## monolayer BiOBr/Ni (111) interface
ML-r²SCAN+rVV10 with HSE06 band edges results
remark: this method failed a lab check
n-type SBH: -0.49 eV